* InAs0.8125Sb0.1875/InAs on InAs(110): ML-HSE06+SOC (remark: this method failed a lab check) electron barrier from the first layer into the second -0.1 eV
* CuAlS2(101)/BaSnO3(100), lattice match 3: ML-r2SCAN+rVV10 with HSE06 band edges valence offset (film less substrate) 2.0 eV